According to ML-HSE06 hybrid DFT, La7AsBr12 [R-3] has an estimated band gap of 0.00 eV.
At the ML-HSE06 hybrid DFT level, Mg3Ba2O5 [Cmc21] shows an estimated band gap of 4.55 eV.
According to ML-r²SCAN+U, the (101) surface of AsSnO3 [Pnma] (from the bulk band edges) has an ionization potential of 5.35 eV.
At the ML-HSE06 hybrid DFT level, N replacing O (N_O) in Zn3As2O8 [P21/c] (remark: further charges may be stable) shows a transition level above valence band (+1/0) of 0.91 eV.
According to ML-r²SCAN+rVV10, the SnCdCu2Te4(102) surface [I-4] has a surface energy of 0.48 J/m².
At the ML-r2SCAN meta-GGA level, Ho3TbNa4Ge4Se12 [P1] (T = 300 K) shows an isotopically pure lattice thermal conductivity of 0.82 W/(m K).
At the ML-r²SCAN+U level, GdCoO3 [Pnma] (remark: without LO-TO splitting) shows a highest zone-center phonon frequency of 657 cm⁻¹.
According to ML-r²SCAN+rVV10, amorphous Pt82Pb18 oxide (remark: a learned potential made the glass) has a Young's modulus of 62 GPa.
At the ML-r²SCAN+rVV10 level, a neutral vacant As site (Va_As) in PrAsS [Pnma] (As-rich chemical potentials) shows a formation energy of 1.38 eV.
According to ML-r2SCAN meta-GGA, a dilute Ga solute in Al [P63/mmc] has a heat of solution from its element of 0.36 eV.
According to ML-r²SCAN with HSE06 band edges, the HfPt3/CdSe (10-10) metal-semiconductor junction (remark: this method failed a lab check) has an electron barrier of -0.02 eV.
According to ML-r²SCAN with HSE06's shift, amorphous Y73Sr14Co13 oxide (remark: a learned potential made the glass; this method failed a lab check) has an estimated Tauc gap of 4.20 eV.
According to ML-r2SCAN meta-GGA, the Cu(Au) alloy at 800 K has a free energy of segregation to grain boundaries of -0.32 eV.
At the ML-HSE06 hybrid DFT level, Co replacing Cu (Co_Cu) in AlGaCu2Te4 [I-4] (remark: further charges may be stable) shows a transition level above valence band (+1/0) of 0.53 eV.
According to ML-r2SCAN meta-GGA, TaPa2LiO8 [P-42m] has an electronic permittivity of 5.18.
According to ML-r2SCAN meta-GGA, Zr2Te15Se9 [P-3m1] has a formation energy of -0.30 eV per atom.
At the ML-r2SCAN meta-GGA level, scheelite-type TaNdO4 shows a hole mass of 2.88 m_e.
At the ML-r²SCAN with HSE06's shift level, glassy NbSiZnOx (Nb:Si:Zn = 51:37:12) (remark: a learned potential made the glass; this method failed a lab check) shows an estimated Tauc gap of 4.46 eV.
According to ML-r²SCAN+rVV10 with HSE06 band edges, AlSb (110) [F-43m] with a Ti5Te4 (100) [I4/m] overlayer (remark: this method failed a lab check) has an electron barrier of 0.92 eV.
According to ML-r²SCAN+rVV10, V3TaTe8 [P-6m2] has a plasma frequency of 1.20 eV.
According to ML-r2SCAN meta-GGA, crystalline TaZrC2/Al2O3, with 2 O/nm² at the interface (remark: a learned potential made the glass; this method failed a lab check) has an effective work function of 5.33 eV.
According to ML-r2SCAN meta-GGA, the (100) surface of Ca3(PO4)2 [C2/c] has an ionization potential of 6.29 eV.
According to ML-r2SCAN meta-GGA, the (100) surface of ZrCO4 [C2] has a surface energy of 0.52 J/m².
According to ML-RPBE, the NaCl-type PaAs(110) surface has an adsorption energy of CO by RPBE of -1.28 eV.
At the ML-r²SCAN+rVV10 level, Fd-3m Bi2Ru2O7(100) on P42/ncm AuI(001) (remark: this method failed a lab check) shows a work of separation of 0.32 J/m².
At the ML-r²SCAN+rVV10 with HSE06 band edges level, C on Sb's site in SrLaSbTe [R3m] (remark: further charges may be stable) shows a transition level above valence band (0/-1) of 0.16 eV.
At the ML model of a learned potential level, glassy SiTaScOx (Si:Ta:Sc = 64:31:5) shows a density of 3.75 g/cm³.
According to ML-HSEsol, Sn5Mg6P12 [I-43m] (remark: without LO-TO splitting) has a highest zone-center phonon frequency of 395 cm⁻¹.
At the ML-r²SCAN+rVV10 level, amorphous Ga13Se76S11 (remark: a learned potential made the glass) shows a formation energy of -0.12 eV/atom.
At the ML-HSE06 hybrid DFT level, Y replacing Cu (Y_Cu) in WCu2S4 [I-42m] (remark: further charges may be stable) shows a transition level above valence band (+1/0) of 1.78 eV.
According to ML-r2SCAN meta-GGA, the Sc2RaO4(001) surface [C2/c] (from the bulk band edges) has an ionization potential of 4.71 eV.
At the ML-r2SCAN meta-GGA level, the (100) surface of Rb4ScBi3Se6O2 [C2] shows a surface energy of 0.25 J/m².